Output of a DFT surrogate for possibly hypothetical materials (not calculations):

compound, symmetry, case, functional, remark, result
orthorhombic BeGeAs2, Pca21, -, ML-r2SCAN, -, ΔHf -0.23 eV/atom
monoclinic AgNiTe4, P2/m, -, ML-r²SCAN+rVV10, -, shear modulus 22.9 GPa
zinc oxide (000-1) with a nickel disilicide overlayer, -, -, ML-r2SCAN, -, interface energy -1.37 J/m²
Cd0.875Hg0.125Te/cadmium telluride heterostructure grown on GaSb(001), -, -, ML-HSE06 + spin-orbit coupling, this method failed a lab check, conduction band offset ΔEc (positive if lower in Hg0.125Cd0.875Te) 0.19 eV
Pmc21 AlInN2(110) [wurtzite (10-10)] on P212121 BaGeO3(001), -, -, ML-r²SCAN+rVV10, this method failed a lab check, work of separation (WoS) 1.40 J/m²
Ac6Zn4O13, Cm, -, ML-r²SCAN+U, -, bulk modulus 115 GPa
amorphous Ti82Cu12Ta6 oxide, -, -, ML-r²SCAN with HSE06's shift, a learned potential made the glass; this method failed a lab check, estimated Tauc optical gap 3.89 eV
orthorhombic Ti3Nb9SiH18W3N6, Pmn21, "Va_{N}^× center, at the N-rich extreme", ML-r2SCAN, -, formation enthalpy 1.77 eV
orthorhombic Ag2HgSiSe3S, Pmn21, -, ML-G0W0 with spin-orbit coupling, -, estimated band gap 1.16 eV
Rb2GeBr4, P21/m, -, ML-optB86b-vdW, -, ΔHf -1.31 eV/atom
Co, Fm-3m, dilute Mn solute, ML-r2SCAN, -, heat of solution ΔH_sol from the pure element 0.11 eV
P63/mmc Pr(0001) on R-3m Bi2Te3(0001), -, -, ML-r²SCAN+rVV10 with HSE06 band edges, this method failed a lab check; 4f levels left out, Schottky barrier Φn -0.61 eV
tetragonal LiSeOF5, P4/nmm, -, ML-HSE06, -, estimated band gap 5.49 eV
tetragonal Zn6GeSb (100), P4/nmm, -, ML-r2SCAN, -, WF 4.34 eV
FeOsRuPt, F-43m, (110) surface, ML-r2SCAN, -, WF 4.93 eV
trigonal KZrTeF6 (0001), P312, -, ML-r2SCAN, -, ionization potential 4.44 eV